{"compound": "orthorhombic Cs₃IO₅", "space_group": "No. 63", "system": "N_{O}", "method": "ML-r2SCAN with HSE06 band edges", "remark": "further charges may be stable", "(0/-) defect level above the top of the valence band [eV]": 2.8}
{"compound": "orthorhombic diruthenium trisilicide", "system": "B_{Si}", "method": "ML-hybrid DFT (HSE06)", "remark": "further charges may be stable", "(0/-) defect level above the top of the valence band [eV]": 0.0}
{"compound": "rhombohedral samarium oxide fluoride", "system": "N_{O}", "method": "ML-hybrid DFT (HSE06)", "remark": "further charges may be stable; 4f levels left out", "(0/-) defect level above the top of the valence band [eV]": 2.3}
{"compound": "cubic ordered Cd₀.₇₅Hg₀.₂₅Se", "space_group": "No. 215", "system": "Cd_{Se}", "method": "ML-DD-RSH-CAM", "remark": "further charges may be stable", "(0/-) defect level above the top of the valence band [eV]": 1.8}
{"compound": "monoclinic cesium gadolinium vanadium oxide (Cs₃GdV₂O₈)", "space_group": "No. 11", "system": "Gd_{Cs}", "method": "ML-DD-RSH-CAM", "remark": "further charges may be stable", "(0/-) defect level above the top of the valence band [eV]": 6.2}
{"compound": "Al7BN8", "space_group": "Cm", "system": "Al on N's site", "method": "ML-hybrid DFT (HSE06)", "remark": "further charges may be stable", "(0/-) defect level above the top of the valence band [eV]": 4.1}
{"compound": "SrZnF4", "space_group": "Cmc21", "system": "interstitial F", "method": "ML-hybrid DFT (HSE06)", "remark": "further charges may be stable", "(0/-) defect level above the top of the valence band [eV]": 1.2}
{"compound": "LuGG garnet", "system": "Mg_{Ga}", "method": "ML-hybrid DFT (HSE06)", "remark": "further charges may be stable", "(0/-) defect level above the top of the valence band [eV]": 0.6}